Machine-learning estimates, not calculations

At the ML-predicted HSE06 hybrid DFT level, the Fe-Si pair (Fe(i)–Si(Ge)) in Ge shows an E_b (E_F at midgap, positive = bound) of 0.07 eV. According to ML-HSE06 hybrid DFT, Al on Hf's site next to As on O's site in monoclinic HfO2 in P21/c has an E_b ((Al(Hf)–As(O))^-2 formed from Al(Hf)^-1 + As(O)^-1, positive = bound) of 0.72 eV. According to estimated HSE06 hybrid DFT, the N-B pair (N(Si)–B(Si)) in 4H-SiC in No. 186 has an E_b (E_F at the VBM, positive = bound) of 0.43 eV. At the estimated HSE06 hybrid DFT level, a vanadium interstitial next to O-site Si in ZnGaInO4 in No. 10 (an ordered alloy) shows an E_b ((Si(O)–vanadium(i))^+7 formed from Si(O)^+4 + vanadium(i)^+3, positive = bound) of -2.35 eV.